NiSc4N2S (P-6m2); ML-DFT-r2SCAN; plasma frequency: 2.9 eV
HfGaLa2Te2 (P21); ML-DFT-r2SCAN; estimated band gap: 0.0 eV
cubic SrN2O6 (100)/orthorhombic MoO3 (100) heterojunction; ML-r²SCAN+rVV10 with HSE06 band edges; valence offset (film less substrate): 0.4 eV
Ag2CdTiO4 (Pc), (010) surface; ML-r²SCAN+rVV10; ionization potential: 5.7 eV
PbTi7O16 (Pmmm), (110) surface; ML-DFT-r2SCAN; surface energy: 0.9 J/m²
Na2CuTaTe2S2 (C2/c); ML-r²SCAN+rVV10; estimated band gap: 1.8 eV
Y5SbSe4 (Immm); ML-r²SCAN+rVV10; bulk modulus: 82 GPa
Sr6V2Cu9P12Ru4Pt3 (P-4m2); ML-DFT-r2SCAN; estimated band gap: 0.0 eV